Estimates, from a fitted model

For each compound: ML-estimated bandgap [eV]; ML-estimated nanoindentation hardness [GPa]; ML-estimated formation enthalpy [eV/atom]
K5TbGePt2S8: 1.96 2.0 -1.2
silver mercury aluminum selenide AgHg2AlSe4: 0.97 1.1 -0.47
Tl2GeSe3: 1.40 0.72 -0.38
Sb0.14Bi0.86SeI: 1.33 0.73 -0.34
Eu2Zn9CdAs8: 0.89 3.2 -0.53
lanthanum gadolinium oxide LaGdO3: 5.60 5.9 -3.8
Ba6Al2SiW3O20: 3.74 7.6 -3.1
Y2Li6Mn2Mo3O19: 2.12 5.1 -2.4
KTaB2O6 [Pmn21]: 4.60 6.8 -2.8
EuLi2Te2: 1.99 1.6 -1.5
Cu2CdGeO3.7Se0.3: 1.68 4.0 -1.2
magnesium beryllium phosphide Mg2.81Be0.19P2: 1.96 4.0 -0.79
SnI4O3 [Cc]: 1.23 1.6 -0.68
In2Sb3Se7Br: 1.40 0.9 -0.43
chromium bismuth oxide CrBi25O39: 2.74 3.1 -1.3
CuRu2O4: 0.47 9 -1.0